At the ML-r²SCAN level, a neutral Te vacancy in MgGe3Te6Mo3Se (space group P1, No. 1) shows a change in total supercell magnetisation on introducing a vacancy of 0.001 Bohr magnetons.